Estimates, from a fitted model

ML-estimated total thermal conductivity [W/(m K)]:
Li₂LuRhF₈: 1.59
SrCaCo(VO4)2: 2.22
NaBiSeO: 0.92
ScPtAs: 4.13
KSe: 1.10
Ir₀.₅₈V₀.₃₂₄Cr₀.₀₃₆S₂: 9.9
cubic RbCoP (F4̄3m): 9.0
Cd₀.₅Hg₀.₅Te: 1.27